Machine-learning estimates, not calculations

Within ML-estimated r2SCAN+rVV10, tetragonal Cu2S(101) covered by cubic AcH2(110) (remark: this method failed a lab check: work of separation) is found to have an ideal work of separation (W_sep) of 1.91 J/m2.

Im-3m W(110) on P6/mmm FeSn(20-21) was studied in ML-estimated r2SCAN+rVV10, where its ideal work of separation (W_sep) equals 3.39 J/m2.

C2/m TaTe2(20-1) on P-6m2 WC(10-11) was studied in ML-estimated r2SCAN+rVV10, where its ideal work of separation (W_sep) equals 1.35 J/m2.

Within ML-estimated r2SCAN+rVV10, cubic BeS(110) covered by cubic Rh(111) (remark: this method failed a lab check: work of separation) is found to have an ideal work of separation (W_sep) of 1.61 J/m2.

cubic Li(110) covered by cubic ThGe(100) was studied in ML-estimated r2SCAN+rVV10, where its ideal work of separation (W_sep) equals 1.37 J/m2.

an Al3Sc(111)/V-terminated V3Si(111) stack was studied in ML-estimated r2SCAN+rVV10 (remark: this method has passed no lab check, and failed one on pairs that react), where its separation work equals 3.2 J/m2.

Within ML-estimated r2SCAN+rVV10, cubic Li2AgSb(100) covered by tetragonal OsAl2(001) is found to have an ideal work of separation (W_sep) of 1.83 J/m2.

HfO2(010) (Pbca) covered by orthorhombic Nb5B6(010) was studied in ML-estimated r2SCAN+rVV10 (remark: this method failed a lab check: work of separation), where its ideal work of separation (W_sep) equals 2.9 J/m2.

a K(110)/rutile-type GeO2(110) stack was studied in ML-estimated r2SCAN+rVV10 (remark: this method failed a lab check: a work of adhesion's change between two substrates), where its separation work equals 1.15 J/m2.

Fd-3m TiW(110) [bcc (110)] on Pnnm OsAs2(101) was studied in ML-estimated r2SCAN+rVV10 (remark: this method failed a lab check: work of separation), where its ideal work of separation (W_sep) equals 4.1 J/m2.

Within ML-estimated r2SCAN+rVV10, tetragonal YPO4(110) covered by cubic BaSnO3(100) is found to have an ideal work of separation (W_sep) of 1.19 J/m2.

Within ML-estimated r2SCAN+rVV10, Fm-3m Rh2P(111) on I4/m Hf5Te4(110) is found to have an ideal work of separation (W_sep) of 1.81 J/m2.

Cu(111) on Al-ended Ta2AlC(0001) (211 MAX structure) was studied in ML-estimated r2SCAN+rVV10 (remark: this method has passed no lab check, and failed one on pairs that react), where its separation work equals 3.43 J/m2.

cubic Nb3Sn(100) covered by hexagonal LiPd(0001) was studied in ML-estimated r2SCAN+rVV10, where its ideal work of separation (W_sep) equals 3.39 J/m2.

cubic BaF2(111) covered by rhombohedral SmSI(0001) was studied in ML-estimated r2SCAN+rVV10, where its ideal work of separation (W_sep) equals 0.3 J/m2.

a Ni(111)/VSi2(0001) stack was studied in ML-estimated r2SCAN+rVV10 (remark: this method has passed no lab check, and failed one on pairs that react), where its separation work equals 4.71 J/m2.

orthorhombic CaSnO3(010) covered by cubic CdS(110) was studied in ML-estimated r2SCAN+rVV10, where its ideal work of separation (W_sep) equals 0.67 J/m2.

cubic HoMg(110) covered by cubic Ta(110) was studied in ML-estimated r2SCAN+rVV10, where its ideal work of separation (W_sep) equals 3.02 J/m2.

Within ML-estimated r2SCAN+rVV10, cubic PdAs2(111) covered by cubic InTe(111) is found to have an ideal work of separation (W_sep) of 1.45 J/m2.

cubic LiZn(100) covered by cubic ErSb(100) was studied in ML-estimated r2SCAN+rVV10, where its ideal work of separation (W_sep) equals 1.57 J/m2.

Within ML-estimated r2SCAN+rVV10, V(110) on TaC(110) (rock salt structure) (remark: this method has passed no lab check, and failed one on pairs that react) is found to have a separation work of 5.59 J/m2.

cubic Li(110) covered by cubic Cr3Si(110) was studied in ML-estimated r2SCAN+rVV10, where its ideal work of separation (W_sep) equals 2.35 J/m2.

Within ML-estimated r2SCAN+rVV10, Pm-3n Mo3Si(110) on F-43m BAs(110) (remark: this method failed a lab check: work of separation) is found to have an ideal work of separation (W_sep) of 3.32 J/m2.

Within ML-estimated r2SCAN+rVV10, P42/mnm MoO2(100) on C2/c SnNb2O6(100) (remark: this method failed a lab check: work of separation) is found to have an ideal work of separation (W_sep) of 0.59 J/m2.